crystal	symmetry	case	theory	remark	result
Cu(001) deposited on B-terminated aluminium diboride-type MgB<sub>2</sub>(0001)	-	-	ML-r2SCAN+rVV10	this method failed a lab check	work of interfacial separation per unit area 4.26 J/m2
ScB<sub>2</sub>/CdSe(000-1) metal-semiconductor junction	-	-	ML-r2SCAN with HSE06 band edges	this method failed a lab check	n-type Schottky barrier height -0.04 eV
CuTiPdO<sub>4</sub>	Imma	-	ML-r2SCAN+U	-	modulus of rigidity (G) 45.1 GPa
a-SiO<sub>2</sub>/a-HfO<sub>2</sub> heterostructure with a ternary oxide interlayer of 50 cation% Gd and 50 cation% Zr at a cation sheet density of 10.9×10¹⁴ cm⁻²	-	-	ML-DFT-r2SCAN	a learned potential made the glass; this method failed a lab check; the HfO2 is largely crystalline	ΔV<sub>th</sub> -0.257 V
AlSe (aluminum monoselenide)	P6<sub>3</sub>/mmc	(0001) slab, from the bulk band edges	ML-DFT-HSE06	-	VBM depth below vacuum 5.72 eV
CaIn<sub>6</sub>Te<sub>10</sub>	C2	-	ML-r2SCAN+rVV10	-	formation energy -0.56 eV per atom
MoP/6H-SiC(0001) metal-semiconductor junction	-	-	ML-DFT-r2SCAN	-	areal energy density of the interface 1.76 J/m2
interface of Si<sub>0.09375</sub>Ge<sub>0.90625</sub> with In<sub>0.3125</sub>Ga<sub>0.6875</sub>P, pseudomorphic on GaAs(001)	-	-	ML-HSE06 + spin-orbit coupling	this method failed a lab check	band offset CBM(In<sub>0.3125</sub>Ga<sub>0.6875</sub>P) − CBM(Si<sub>0.09375</sub>Ge<sub>0.90625</sub>) 0.24 eV